Estimates for ideal, clean interfaces

{"compound": "LiO(0001) (P63/mmc) on a BiVO4(110) (C2/c) substrate", "method": "estimated r2SCAN+rVV10", "work of separation [J/m²]": 0.84}
{"compound": "KPrO2(10-14) (R-3m) on a Lu2O3(100) (Ia-3) substrate", "method": "estimated r2SCAN+rVV10", "work of separation [J/m²]": 1.16}
{"compound": "CuPd(110) coating on Al2O3(0001) (corundum type)", "method": "estimated r2SCAN+rVV10", "remark": "this method failed a lab check: a work of adhesion's change between two substrates", "work of separation [J/m²]": 1.39}
{"compound": "I-42d CuPN2(100) on C2/c YNbO4(010)", "method": "estimated r2SCAN+rVV10", "work of separation [J/m²]": 0.92}
{"compound": "ThRh3(100) (Pm-3m) on an AlF3(10-14) (R-3c) substrate", "method": "estimated r2SCAN+rVV10", "remark": "this method failed a lab check: work of separation", "work of separation [J/m²]": 0.85}
{"compound": "CuTe(001) (Pmmn) on an InS(010) (Pnnm) substrate", "method": "estimated r2SCAN+rVV10", "remark": "this method failed a lab check: work of separation", "work of separation [J/m²]": 0.26}
{"compound": "ScTaO4(110) (P2/c) on a PbF2(110) (Fm-3m) substrate", "method": "estimated r2SCAN+rVV10", "work of separation [J/m²]": 0.75}
{"compound": "Ru(0001) (P63/mmc) on a K2S3(010) (Cmc21) substrate", "method": "estimated r2SCAN+rVV10", "remark": "this method failed a lab check: work of separation", "work of separation [J/m²]": 2.72}
{"compound": "I41/amd CaCrO4(110) on Pmn21 Cu3PSe4(110)", "method": "estimated r2SCAN+rVV10", "work of separation [J/m²]": 0.43}
{"compound": "InTe(100) (Fm-3m) on a Cr3C2(101) (Pnma) substrate", "method": "estimated r2SCAN+rVV10", "work of separation [J/m²]": 1.89}
{"compound": "Cs(111) (Im-3m) on a TaO2(100) (P42/mnm) substrate", "method": "estimated r2SCAN+rVV10", "work of separation [J/m²]": 0.95}
{"compound": "TiW(100) (Fd-3m) [bcc (100)] on a V3Si(100) (Pm-3n) substrate", "method": "estimated r2SCAN+rVV10", "work of separation [J/m²]": 4.88}
{"compound": "CuZn(110) coating on FeSi-type CoSi(001)", "method": "estimated r2SCAN+rVV10", "remark": "this method has passed no lab check, and failed one on pairs that react", "work of separation [J/m²]": 2.99}
{"compound": "PtSi(100) (Pnma) on a WN(10-12) (P-6m2) substrate", "method": "estimated r2SCAN+rVV10", "work of separation [J/m²]": 4.45}
{"compound": "Fm-3m Al(111) on F-43m CdSe(111)A", "method": "estimated r2SCAN+rVV10", "remark": "this method failed a lab check: work of separation", "work of separation [J/m²]": 0.76}
{"compound": "ZnGeP2(101) (I-42d) on a LiBr(110) (Fm-3m) substrate", "method": "estimated r2SCAN+rVV10", "work of separation [J/m²]": 0.43}
{"compound": "In(001) (I4/mmm) on a Pt2B(10-10) (P63/mmc) substrate", "method": "estimated r2SCAN+rVV10", "work of separation [J/m²]": 2.22}
{"compound": "HoTl(111) (Pm-3m) on a Ni3C(10-14) (R-3c) substrate", "method": "estimated r2SCAN+rVV10", "work of separation [J/m²]": 3.5}
{"compound": "TmIn3(100) (Pm-3m) on a Nb2B3(010) (Cmcm) substrate", "method": "estimated r2SCAN+rVV10", "work of separation [J/m²]": 3.64}
{"compound": "Cmmm Ta5B6(010) on I-42d SiO2(110)", "method": "estimated r2SCAN+rVV10", "remark": "this method failed a lab check: work of separation", "work of separation [J/m²]": 1.96}
{"compound": "NaBr(100) (Fm-3m) on a ZnIn2Se4(100) (I-4) substrate", "method": "estimated r2SCAN+rVV10", "work of separation [J/m²]": 0.17}
{"compound": "LaMg(110) (Pm-3m) on a LaRu2(100) (Fd-3m) substrate", "method": "estimated r2SCAN+rVV10", "work of separation [J/m²]": 2.66}
{"compound": "NbIr3(100) (Pm-3m) on a NbGa3(001) (I4/mmm) substrate", "method": "estimated r2SCAN+rVV10", "work of separation [J/m²]": 5.86}
{"compound": "NbB(010) (Cmcm) on a FeAl6(001) (Cmcm) substrate", "method": "estimated r2SCAN+rVV10", "work of separation [J/m²]": 4.13}
{"compound": "La(001) coating on α-MoB-type MoB(110)", "method": "estimated r2SCAN+rVV10", "remark": "this method has passed no lab check, and failed one on pairs that react", "work of separation [J/m²]": 2.78}
{"compound": "P-6m2 MoP(10-10) on P63/mmc Zn(0001)", "method": "estimated r2SCAN+rVV10", "work of separation [J/m²]": 1.42}
{"compound": "RuO2(110) (P42/mnm) on a PtSn(10-11) (P63/mmc) substrate", "method": "estimated r2SCAN+rVV10", "work of separation [J/m²]": 2.04}
{"compound": "VIr3(110) (Pm-3m) on an YCuO2(10-10) (P63/mmc) substrate", "method": "estimated r2SCAN+rVV10", "remark": "this method failed a lab check: work of separation", "work of separation [J/m²]": 2.17}
{"compound": "TbMg(100) (Pm-3m) on a FeAs2(101) (Pnnm) substrate", "method": "estimated r2SCAN+rVV10", "remark": "this method failed a lab check: work of separation", "work of separation [J/m²]": 3.15}
{"compound": "La2O3(01-11) (P-3m1) on a Sb2Te3(0001) (R-3m) substrate", "method": "estimated r2SCAN+rVV10", "work of separation [J/m²]": 0.42}
{"compound": "NbSi2(10-10) (P6222) on a BaCl2(100) (Pnma) substrate", "method": "estimated r2SCAN+rVV10", "remark": "this method failed a lab check: work of separation", "work of separation [J/m²]": 0.76}
{"compound": "Ga2S3(010) (Cc) on a ZrO2(111) (Fm-3m) substrate", "method": "estimated r2SCAN+rVV10", "work of separation [J/m²]": 0.52}